Ga₂SrSe₄ in Ama2, no. 40, evaluated at temperature T = 300 K by ML-r²SCAN → median group velocity vg of the heat carriers 1.81 km/s
C₄H₈NaNO₄S₂ in P2₁/c, no. 14 by ML-r2SCAN+rVV10 shifted to the HSE06 gap → E_onset (direct absorption, α = 1/μm) 4.33 eV
Sc3TiZn2Ga2Pd4 in P2/c by ML-r²SCAN → transverse sound velocity 2.14 km/s
ZnBi₂SrO₅ in P-1, no. 2 by ML-r²SCAN → transverse sound velocity 1.75 km/s